Every entry in this file is a machine-learned estimate of what the listed functional would return, not a calculated or measured result. Some random noise has been added.

The estimated r²SCAN result for the interfacial dopant segregation energy of the Ni$_{2}$B/Si(001) interface with one Ag atom in an interstitial position (remark: an idealized interface) is about -1.67 eV.
Within estimated r²SCAN, the dopant segregation energy (positive if the dopant prefers the semiconductor interior to every interface site) for In at a site normally held by Ge located at the Ge(001)/Yb$_{3}$Si$_{5}$ boundary (remark: an idealized interface) comes to -0.91 eV.
In this work, the solute segregation energy (energy with the dopant at its preferred interface site less that with it in the semiconductor) for one Ni atom in an interstitial position sitting between the ScCo film and the Si(110) surface (remark: an idealized interface) at the estimated r²SCAN level is about -1.4 eV.
The estimated r²SCAN energy of segregation (dopant at the optimal interface site minus dopant in the semiconductor) for interstitial Ta placed at the GdSi$_{2}$-on-Ge(111) interface (remark: an idealized interface) is about -4.4 eV.
The estimated r²SCAN value of the segregation energy (best interface site versus semiconductor bulk, negative values favour pile-up) for NbPt$_{2}$ on Si(111) with a single Al atom replacing Si at the interface (remark: an idealized interface) is about -1.8 eV.
For the bulk-to-interface transfer energy (dopant energy at the best interface site minus that in the semiconductor) of one Zn atom in an interstitial position at the ScGa/SiGe(001) interface (remark: an idealized interface), estimated r²SCAN yields -1.2 eV.
Estimated r²SCAN puts the dopant segregation energy (best interface site relative to the semiconductor interior, negative if the interface is preferred) for a single Te atom replacing Si at the plane of contact between Pt and Si(110) (remark: an idealized interface) at -2.2 eV.
Using estimated r²SCAN, we find that the segregation energy (dopant energy at the best interface site minus that inside the semiconductor) for Sb substituting for Si at the buried interface of ScRh$_{3}$ (relaxed from COD 2310176)-covered Si(001) (remark: an idealized interface) is -0.6 eV.
The table lists the estimated r²SCAN dopant segregation energy for substitutional C at the Pd$_{3}$P (relaxed from COD 1539070)/SiGe(001) interface (remark: an idealized interface) as -0.3 eV.
System: the H_i defect at the interface between ScAs and Ge(001) (remark: an idealized interface); functional: estimated r²SCAN; segregation energy: about -1.0 eV.
Estimated segregation energy for the Fe_i defect at the interface that Si(111) forms with LaRh$_{3}$ (remark: an idealized interface) (estimated r²SCAN): -1.8 eV.
Result for interstitial Mn at the interface that Si(110) forms with Re (hcp) (remark: an idealized interface), estimated r²SCAN level, best-site segregation energy (interface minus semiconductor interior): -3.2 eV.
For Zn on a host lattice site at the interface of Si(111) with an overlayer of Pt$_{2}$Ge (remark: an idealized interface), estimated r²SCAN gives the segregation energy (minimum dopant energy over interface sites minus its energy within the semiconductor) as about -1.2 eV.
As for the As_Ge substitutional defect at the boundary between Ge(110) and a film of Sc (hcp) (remark: an idealized interface), the interfacial segregation energy with estimated r²SCAN comes out at about -1.5 eV.
Estimated segregation energy for the P-on-Si substitution in the interfacial region of TiGe$_{2}$/Si(111) (remark: an idealized interface) (estimated r²SCAN): -1.0 eV.
